Approximate values from a learned model for materials that may not exist (not simulated directly)

When an Y₂ScSe₄(10-10) slab (P6₃mc, #186) is calculated with ML-r2SCAN, the energy of adsorption of NH₃ (r²SCAN meta-GGA) is -1.44 eV.

When a native Zn interstitial in Zn₄As₂Se (Cmcm, #63) is calculated with ML-HSE06 (remark: further charges may be stable), the (0/1+) charge transition level above the VBM is 0.75 eV.

When the SrTi₀.₂₅Sn₀.₇₅O₃–BaTi₀.₇₅Hf₀.₂₅O₃ heterointerface (substrate: LaScO₃(001)) is calculated with an ML model of a dielectric-dependent hybrid+SOC (remark: this method failed a lab check), the E_v(SrSn₀.₇₅Ti₀.₂₅O₃) - E_v(BaHf₀.₂₅Ti₀.₇₅O₃) is -0.44 eV.

We ran ML-HSE06 on Ir on As's site in Ga2AsP (P-4m2) (remark: further charges may be stable) and found that its (0/1+) charge transition level above the VBM is 0.23 eV.

We ran ML-r2SCAN on Ga and La on each other's sites in La3Ga2Bi3O12 (P21/c) (charge: 0) and found that its formation energy of a pair of neighbouring anti-site defects is 2.58 eV.

We ran ML-r2SCAN on Ca₂YSbO₆ (P2₁/c, #14) and found that its electronic contribution to the dielectric constant from r2SCAN is 3.72.

We ran ML-r2SCAN on Sc₃Mg₃In₂ (Pmmm, #47) and found that its E_form is -0.30 eV atom⁻¹.

When AlTa3N6 (P21/m) is calculated with ML-r2SCAN, the shear elastic modulus is 108 GPa.